Crystal  Symmetry  Theory  Percentage of solar radiation absorbed by an opaque slab [%]
monoclinic As₄Ir₃Ni  Pm  ML-r2SCAN meta-GGA  49.3
hexagonal Au₆Ga₄La  P6̄m2  ML-r2SCAN meta-GGA  31.2
tetragonal As₂La₂OY₂  I4/mmm  ML-r2SCAN meta-GGA  56.2
monoclinic Fe₁₀Lu₅O₆  C2  ML-r2SCAN meta-GGA  54.8
hexagonal Al₃Hf₃La₂Ni  P6̄2m  ML-r2SCAN meta-GGA  42.2
monoclinic Nb₄Pt₈Si₂Ta₂Ti₅  C2/m  ML-r2SCAN meta-GGA  39.9
Ba3Sr5La6Sn26Ru8  I-4m2  ML-r2SCAN meta-GGA  48.0
monoclinic Ga₂SnY₈  C2/m  ML-r2SCAN meta-GGA  44.9
trigonal GeN₆Nb₁₀  P3̄1m  ML-r2SCAN meta-GGA  37.7
rhombohedral AlNiSc₄Zn₂  R3̄m  ML-r2SCAN meta-GGA  46.6
orthorhombic B₄TaTi₂W  Pmm2  ML-r2SCAN meta-GGA  45.8
monoclinic AgAu₁₀B₃Pd₁₅Sr  C2/m  ML-r2SCAN meta-GGA  37.8
rhombohedral Al₅Au₂  R3̄m  ML-r2SCAN meta-GGA  35.7
rhombohedral Au₄Cu₅InSi₄Ti  R32  ML-r2SCAN meta-GGA  38.9
monoclinic Pd₅Sn  Cm  ML-r2SCAN meta-GGA  34.0
ZrTiTc  Pnma  ML-r2SCAN meta-GGA  40.0